According to ML-r²SCAN+U, Sr3Fe2InO9 (P-3m1, trigonal) has a B0 of 150 GPa.
At the ML-DFT-r2SCAN level, AuTi3GeSiSe3 (Pm) shows a B0 of 89 GPa.
According to ML-r²SCAN+U, KMn(CO3)F (P-6c2, hexagonal) has a B0 of 56 GPa.
According to ML-DFT-r2SCAN, Li3YB2N4 (P-3m1, trigonal) has a B0 of 87 GPa.
At the ML-DFT-r2SCAN level, SrCa2Al6C6 (Pnma, orthorhombic) shows a B0 of 129 GPa.
At the ML-DFT-r2SCAN level, YbRh3C (Pm-3m, cubic) shows a B0 of 206 GPa.
At the ML-DFT-r2SCAN level, Ce5BS4 (Cm, monoclinic) shows a B0 of 65 GPa.
At the ML-DFT-r2SCAN level, HfZr2Si2 (P4/mbm, tetragonal) shows a B0 of 143 GPa.
At the ML-DFT-PBEsol level, AlSb7Te8Au7I (P21/c, monoclinic) shows a B0 of 46.6 GPa.
At the ML-r²SCAN+rVV10 level, ZrTeS (P21/m, monoclinic) shows a B0 of 28.9 GPa.
At the ML-DFT-r2SCAN level, Li4Y3Pt4 (Immm, orthorhombic) shows a B0 of 79 GPa.
According to ML-r²SCAN+rVV10, TlH5P2O8 (Ima2) has a B0 of 27.1 GPa.